Surrogate-model predictions for possibly hypothetical materials (not simulated directly).

According to ML-DFT (r2SCAN), Sc5AgCu4 [P4/mmm] has a spectral reflectance R(λ) at 650 nm of 50.0 %.
At the ML-DFT (r2SCAN) level, YZrZn2 [Amm2] shows a spectral reflectance R(λ) at 650 nm of 54.0 %.